ML-r²SCAN+rVV10 gives Zn<sub>0.59</sub>Al<sub>0.33</sub>Te<sub>0.08</sub>O<sub>0.27</sub>N<sub>0.65</sub> glass (remark: a learned potential made the glass) a density of 4.69 g cm⁻³.